Machine-learning estimates, not calculations

1. ZnO, complex formed by a Si-on-Zn substitution and a Ca-on-Zn substitution (SiZn–CaZn): surrogate DFT-HSE06 binding energy (positive if they attract) (Ca_Zn(0) + Si_Zn(+2) → Ca_Zn–Si_Zn(+2)) 0.14 eV
2. HfSiO4 (I41/amd), C on O's site next to Ga on Si's site: estimated DFT-HSE06 binding energy (positive if they attract) (C_O(+6) + Ga_Si(-1) → C_O–Ga_Si(+5)) 3.56 eV
3. AlN (P63mc), Ti migration by the interstitial mechanism, wurtzite, charge +1: ML-DFT-r2SCAN migration barrier 2.1 eV
4. bixbyite In$_2$O$_3$, $\mathrm{Vac_{In}}$-mediated $\mathrm{Ga_{In}}$ diffusion, q = -3: estimated DFT-r2SCAN migration barrier 2.16 eV